formula; space group; system; theory; total moment difference (final − initial) [Bohr magnetons]
orthorhombic Hf2O(NbO4)2; Cmce; neutral Hf-site vacancy, under hafnium-rich conditions; ML-r2SCAN meta-GGA; 0.58
monoclinic Ti8GaSi2; C2/m; neutral Ti-site vacancy, under titanium-rich conditions; ML-r2SCAN meta-GGA; 1.89
orthorhombic Sc5As4Te; Immm; neutral Sc-site vacancy, under scandium-rich conditions; ML-r2SCAN meta-GGA; 0.00
tetragonal Hf2VIn; P4/mmm; neutral vanadium-site vacancy, under vanadium-rich conditions; ML-r2SCAN meta-GGA; 1.36